Y4Hf2C5 (No. 10); ML-r2SCAN meta-GGA; formation energy per atom: -0.54 eV atom⁻¹
MnIn4NiPt16 (No. 5); ML-r2SCAN meta-GGA; formation energy per atom: -0.40 eV atom⁻¹
MgBe4Se2S3 (C2); ML-r2SCAN+rVV10; formation energy per atom: -1.18 eV atom⁻¹
CaCu9In2 (No. 166); ML-r2SCAN meta-GGA; formation energy per atom: -0.09 eV atom⁻¹
CaNiO2 (C2/c); ML-r2SCAN+U; formation energy per atom: -2.20 eV atom⁻¹
HfSn4Ta3Se8 (No. 194); ML-r2SCAN+rVV10; formation energy per atom: -0.77 eV atom⁻¹
SrSn4Se6 (No. 1); ML-r2SCAN+rVV10; formation energy per atom: -0.74 eV atom⁻¹
YCuPAuS6 (I41/acd); ML-r2SCAN meta-GGA; formation energy per atom: -0.76 eV atom⁻¹
Ti4Zn5Co13Ni18 (No. 38); ML-r2SCAN meta-GGA; formation energy per atom: -0.16 eV atom⁻¹
LaHfO2N (Pnma); ML-r2SCAN meta-GGA; formation energy per atom: -3.10 eV atom⁻¹
La2Pd2SbP (P-6m2); ML-r2SCAN meta-GGA; formation energy per atom: -1.32 eV atom⁻¹
Zr2CuSn6 (No. 38); ML-r2SCAN meta-GGA; formation energy per atom: -0.26 eV atom⁻¹